formula; theory; remark; result
β-Al0.75In0.5Ga0.75O3/β-Al1.5In0.25Ga0.25O3 on β-Al1.5Ga0.5O3(010); an ML model of a dielectric-dependent hybrid + SOC; this method failed a lab check; conduction band step from β-Al0.75In0.5Ga0.75O3 to β-Al1.5In0.25Ga0.25O3 1.2 eV
SrZrO3/KTaO3 on NdScO3(001); an ML model of a dielectric-dependent hybrid + SOC; this method failed a lab check; conduction band step from SrZrO3 to KTaO3 -1.8 eV